Neural-network predictions for known or invented materials.

With ML-r2SCAN, we obtain for Pd$_2$ScSi in Fmmm a ρ of 7.4 g/cm3.
Calculations on K$_2$MnGe$_2$Se$_6$ in I4/mcm with ML-r²SCAN+rVV10 yield a predicted logarithmic volume derivative of the minimum direct bandgap of 0.9 eV.
Calculations on Be2BCN in R3m with ML-r2SCAN yield an energy spacing of the two uppermost valence bands of 0.01 eV.
Calculations on Ti$_2$FeZn$_2$ in P4/mbm with ML-r2SCAN yield an imaginary part of the dielectric constant due to interband transitions at 1 eV of 31.